Predictions of a model fitted to DFT (not calculations).

Compound & Symmetry & System & Method & Remark & Result \\
\hline
tetragonal Cd$_{6}$Li$_{2}$S$_{7}$ & P4$_{2}$nm & (210) slab & ML-r2SCAN+rVV10 & - & surface energy per unit area 0.6 J/m^2 \\
monoclinic CuO$_{8}$Ta$_{3}$ & C2/c & Cu$_{\mathrm{Ta}}$ center & ML-r2SCAN with HSE06 band edges & further charges may be stable & (+1/0) CTL above the VBM 0.3 eV \\
trigonal AuGa$_{2}$Rh$_{3}$Y$_{2}$ & P$\bar{3}$ & - & ML-r2SCAN+rVV10 & - & bulk modulus B$_{0}$ 132 GPa \\
orthorhombic Cs$_{6}$K$_{2}$S$_{11}$SnTl & Cmcm & - & ML-r2SCAN+rVV10 & - & shear modulus G 8 GPa \\
TiPdBi & P-6m2 & (11-20) surface & ML-r2SCAN & - & vacuum work function 4.3 eV \\
hexagonal Ca$_{2}$Lu$_{6}$O$_{12}$Sr & P$\bar{6}$ & - & ML-r2SCAN & - & shear modulus G 70 GPa \\
Co$_{55}$Fe$_{31}$Y$_{14}$ metallic glass & - & - & ML-r2SCAN & a learned potential made the glass & ρ 7.4 g/cm3 \\
largely disordered Al$_{3}$Ti/SiO$_{2}$ & - & - & ML-r2SCAN & a learned potential made the glass; this method failed a lab check & gate electrode EWF 3.9 eV \\
tetragonal GeRh$_{2}$ & P4/mmm & (102) slab & ML-PBEsol & - & vacuum work function 4.9 eV \\
tetragonal ordered Cs$_{0.5}$K$_{1.5}$MnF$_{6}$ & P$\bar{4}$m2 & - & ML-r2SCAN+U & - & conduction-band effective mass 6 m_0 \\
monoclinic Cr$_{2}$GaKO$_{8}$ & C2/m & interchange of one K atom and one Cr atom, charge: 0 & ML-r2SCAN & - & formation energy of a close antisite pair 6.1 eV \\
orthorhombic AgB$_{90}$Hf$_{44}$ & Cmmm & (010) slab & ML-r2SCAN & - & vacuum work function 4.2 eV \\
orthorhombic AgSn$_{6}$Sr$_{2}$ & Amm2 & (100) slab & ML-r2SCAN & - & adsorption energy E$_{ads}$ of H at the r2SCAN level -0.1 eV \\
triclinic Cr$_{2}$Mn$_{3}$O$_{24}$P$_{6}$Ti & P1 & - & ML-r2SCAN+U+rVV10 & - & bulk modulus B$_{0}$ 139 GPa \\
NiPt/ZrO$_{2}$ & - & - & ML-r2SCAN & a learned potential made the glass & unrelaxed work of separation 1.8 J/m^2 \\
I-doped Al at 850 K & - & - & ML-r2SCAN & - & Gibbs free energy of grain boundary segregation -1.8 eV \\
tetragonal AgGaS$_{2}$ & P4$_{2}$/nmc & - & ML-HSEsol & - & static k value 9 \\
La2Sn3 & P4/mbm & neutral Sn vacancy, Sn-rich & ML-r2SCAN & - & defect formation energy 1.0 eV \\
a-Ga$_{31}$Li$_{14}$Ge$_{17}$Se$_{38}$ & - & - & ML-r2SCAN+rVV10 & a learned potential made the glass & ρ 4.7 g/cm3 \\
YIr contact on CdTe(001) & - & - & ML-r2SCAN & - & interfacial energy σ -0.2 J/m^2 \\
Zn4Te3Se & Pmn21 & - & ML-r2SCAN & without LO-TO splitting & highest phonon wavenumber at q = 0 (without LO–TO splitting) 209 cm^-1 \\
rhombohedral PdTe$_{4}$V & R$\bar{3}$m & - & ML-r2SCAN & - & ΔE$_{f}$ -0.3 eV per atom \\
rhombohedral Bi$_{2}$Se$_{3}$ & R$\bar{3}$m & interchange of one Bi atom and one Se atom, charge: 0 & ML-r2SCAN+rVV10 & - & formation energy of a close antisite pair 2.2 eV \\
PbV$_{2}$P$_{2}$S$_{2}$ (2L) & - & - & ML-r2SCAN+rVV10 & this method failed a lab check & work of adhesion 0.41 J/m^2 \\
orthorhombic BiCo$_{2}$Sc$_{6}$ & Immm & - & ML-HSE06 & - & predicted electronic band gap 0.0 eV \\
tetragonal Pd$_{9}$Rh$_{3}$Ta$_{6}$Te$_{2}$ & P4/mmm & - & ML-r2SCAN & - & bulk modulus B$_{0}$ 85 GPa \\
rhombohedral As$_{2}$ScY & R$\bar{3}$m & - & ML-r2SCAN & - & free-carrier plasma frequency 2.2 eV \\
a-In$_{3}$Ge$_{31}$Se$_{66}$ & - & - & ML-r2SCAN with HSE06's shift & a learned potential made the glass; this method failed a lab check & predicted Tauc gap 1.5 eV \\
hexagonal AuSn(10$\bar{1}$1) deposited on cubic InAs(110) & - & - & ML-r2SCAN+rVV10 & this method failed a lab check & interfacial work of separation 1.0 J/m^2 \\
Al4Sb3N & P-43m & - & ML-PBEsol with spin–orbit coupling & - & bulk resistivity at room temperature 55 μΩ·cm \\
orthorhombic Bi$_{5}$Lu$_{3}$O$_{12}$ & P2$_{1}$2$_{1}$2$_{1}$ & - & ML-r2SCAN+U+rVV10 & - & effective hole mass 4 m_0 \\
Sr4HfO6 & R-3c & - & ML-r2SCAN & - & mean κ$_{lat}$ at 300 K with no phonon–isotope scattering (r2SCAN phonon BTE) 2.8 W/m-K \\